Compound  Symmetry  Case  Theory  Remark  Result
Sc2Ta2In4Sb3P4  P41, tetragonal  neutral V(Ta), at the Ta-rich extreme  ML-r2SCAN  -  defect formation energy 2.67 eV
ZrRhBi  F-43m, cubic  at T = 300 K  ML-r2SCAN  -  monoisotopic lattice thermal conductivity 13.3 W m⁻¹ K⁻¹
C8H20AuClN4O2  C2/c, monoclinic  Be(i), defect formation energy minimized over growth conditions  ML-r2SCAN with HSE06 band edges  further charges may be stable  formation energy with the Fermi level at midgap 4.05 eV
InGa2MoO6  C2/c, monoclinic  -  ML-HSE06  -  estimated energy band gap 1.73 eV
Sr3Ca3Sn3Se2S9  P-1, triclinic  -  an ML model of an optimally tuned hybrid with spin-orbit coupling  -  estimated energy band gap 2.53 eV
amorphous Al53As47 oxynitride with 19% N  -  -  ML-HSE06  a learned potential made the glass  estimated energy gap including band tails 3.89 eV
KLiZn3O4  Cm, monoclinic  (20-1) face  ML-r2SCAN  -  surface energy 0.78 J/m²
Th (thorium)  P63/mmc, hexagonal  dilute Ru dopant  ML-r2SCAN  -  impurity solution energy relative to its pure element 0.03 eV
amorphous As–Sb–Te (35 at.% As, 40 at.% Sb and 25 at.% Te)  -  -  ML-r2SCAN+rVV10  a learned potential made the glass  modulus of elasticity 27.2 GPa
Pr(0001) deposited on Hf2Ge(211)  -  -  ML-r2SCAN+rVV10  this method failed a lab check  interfacial work of separation 2.61 J/m²
ZrBr2I2  C2/m, monoclinic  -  ML-r2SCAN+U+rVV10  -  formation enthalpy -1.32 eV/atom
Sc4InTa3  P63/mmc, hexagonal  -  ML-r2SCAN  without LO-TO splitting  highest optical phonon frequency at Γ 242 cm⁻¹